| Crystal | Space group | Theory | Interband ε_2 at 5 eV |
|---|---|---|---|
| Ba2YC3 | C2/m | ML-r2SCAN+rVV10 | 3.4 |
| Hf2NbC3 | P-3m1 | ML-r2SCAN meta-GGA | 11 |
| Cd2RhHfO6 | P4/mmm | ML-r2SCAN+U | 4.8 |
| FeCoP2 | P21/c | ML-r2SCAN meta-GGA | 14 |
| Sc5C4Ag | P4/mmm | ML-r2SCAN meta-GGA | 7.3 |
| HfNb2Ru5Si2 | Cmmm | ML-r2SCAN meta-GGA | 15 |
| Sc2Pt4ZnLa3 | P-4m2 | ML-r2SCAN meta-GGA | 9 |
| CrBi | P63/mmc | ML-r2SCAN meta-GGA | 9 |
| InNb3S6 | P63/mcm | ML-r2SCAN meta-GGA | 12 |
| InNi2Sn11Rh6 | Cm | ML-r2SCAN meta-GGA | 10 |
| Hf5Nb3 | Pmmn | ML-r2SCAN meta-GGA | 11 |
| RhInSn2 | Cmcm | ML-r2SCAN meta-GGA | 9 |